These calculated values have been blurred a little, so none is exact

At the approximate HSE06 level, the N_i defect and the N_i defect side by side in wurtzite AlN shows a thermodynamic charge transition level (-1/-2) from the valence band of 2.81 eV.
At the approximate HSE06 level, Mg on the Al sublattice and a single N atom replacing O on neighbouring sites in rhombohedral LaAlO3 shows a +3/+2 charge-state transition energy above the VBM of 0.73 eV.
According to approximate HSE06, a nearest-neighbor pair of a Li_i interstitial and lithium in place of one gallium atom in β-Ga2O3 has a transition level above valence band (+1/0) of 1.34 eV.
According to approximate HSE06, the Sc_Zr substitutional defect next to Hf substituting for Zr in monoclinic ZrO2 has a transition level for +2/0 relative to the VBM of 0.34 eV.
According to approximate HSE06, a complex of Si substituting for As and a Zn atom occupying a Ga site in zinc-blende GaAs has a E(0/-1) − E_VBM of 0.06 eV.
At the approximate HSE06 level, the O monovacancy paired with Hf at a site normally held by Si at nearest-neighbour distance in alpha-quartz SiO2 [P3221] (remark: Hf_Si–v_O(+2) may not be converged) shows a transition level above valence band (+2/0) of 3.35 eV.
According to approximate HSE06, the Be_In-V_In pair in zinc-blende InP (remark: Be_In–v_In(0) can rearrange into a lower defect; the host may rearrange around Be_In–v_In(0); Be_In–v_In can rearrange into a lower defect) has a ε(0/-3) referenced to the valence band edge of 1.45 eV.
According to approximate HSE06, substitutional Zn on the Ga site paired with the Li-on-Ga substitution at nearest-neighbour distance in α-GaN has a position of the -1/-2 level above the VBM of 1.03 eV.